YTa$_{2}$FeO$_{8}$ (Cm), at 300 K by ML-r²SCAN → median speed (heat carriers) 2.78 km/s
GeBN2Cl (Cmcm), at 300 K by ML-r²SCAN+rVV10 → median speed (heat carriers) 4.16 km/s
CuIn$_{3}$Sb$_{2}$Te$_{2}$ (P$\bar{4}$m2), at 300 K by ML-r²SCAN+rVV10 → median speed (heat carriers) 1.75 km/s
Ca2ThHf6O16 (R-3), at 300 K by ML-r²SCAN → median speed (heat carriers) 2.94 km/s
H6C3S2NCl2O2 (P4/mmm), at 300 K by ML-r²SCAN → median speed (heat carriers) 2.54 km/s
Al$_{2}$Ga$_{3}$Ag$_{10}$B$_{5}$S$_{20}$ (P1), at 300 K by ML-r²SCAN → median speed (heat carriers) 1.60 km/s
Te$_{2}$SO$_{7}$ (Pmn2$_{1}$), at 300 K by ML-r²SCAN+rVV10 → median speed (heat carriers) 2.02 km/s
Ag$_{2}$GaLaO$_{4}$ (I$\bar{4}$), at 300 K by ML-r²SCAN → median speed (heat carriers) 1.55 km/s
TlF$_{3}$ (Pnma), at 300 K by ML-r²SCAN → median speed (heat carriers) 1.96 km/s
Cs$_{5}$AgBi$_{2}$ (R$\bar{3}$m), at 300 K by ML-r²SCAN+rVV10 → median speed (heat carriers) 1.078 km/s
B(CO3)(OH) (P212121), at 300 K by ML-r²SCAN → median speed (heat carriers) 3.42 km/s
Rb2AgTaSe4 (Fddd), at 300 K by ML-r²SCAN+rVV10 → median speed (heat carriers) 1.22 km/s
LaScSi$_{6}$As$_{5}$P$_{5}$ (Cmcm), at 300 K by ML-r²SCAN → median speed (heat carriers) 2.40 km/s
Be4FeC2O (P63mc), at 300 K by ML-r²SCAN → median speed (heat carriers) 5.50 km/s
InBN$_{2}$ (I$\bar{4}$), at 300 K by ML-r²SCAN → median speed (heat carriers) 3.82 km/s
Sr$_{2}$La(CO$_{3}$)$_{2}$F$_{3}$ (Pbcn), at 300 K by ML-r²SCAN → median speed (heat carriers) 2.52 km/s
Al$_{6}$Ga$_{5}$ (I$\bar{4}$2d), at 300 K by ML-r²SCAN → median speed (heat carriers) 2.18 km/s
Mg$_{2}$Sb$_{3}$Br (C2/c), at 300 K by ML-r²SCAN+rVV10 → median speed (heat carriers) 1.57 km/s
NdTaO$_{4}$ (P2/c), at 300 K by ML-r²SCAN → median speed (heat carriers) 2.77 km/s
Ba4CeSe6 (R-3c), calculated at 300 K by ML-r²SCAN+rVV10 → median speed (heat carriers) 1.71 km/s
Gd$_{3}$InS$_{6}$ (P1), at 300 K by ML-r²SCAN+rVV10 → median speed (heat carriers) 2.21 km/s
C$_{6}$H$_{8}$KN$_{5}$O$_{2}$ (C2/c), at 300 K by ML-r²SCAN → median speed (heat carriers) 2.07 km/s
SbSCl (Pnma), at 300 K by ML-r²SCAN+rVV10 → median speed (heat carriers) 1.76 km/s
CaNbF$_{7}$ (P2$_{1}$/m), at 300 K by ML-r²SCAN → median speed (heat carriers) 2.18 km/s